Machine-learning estimates, not calculations

According to estimated r²SCAN+rVV10, the hexagonal NbSe2(0001)/tetragonal Cu2HgSiTe4(001) interface (remark: this method failed a lab check: work of separation) has a work of separation (WoS) of 0.44 J/m2. At the estimated r²SCAN+rVV10 level, Cd(0001) on YAlO3(010) (orthorhombic perovskite structure) (remark: this method failed a lab check: a work of adhesion's change between two substrates) shows an interfacial cleavage energy of 1.21 J/m2.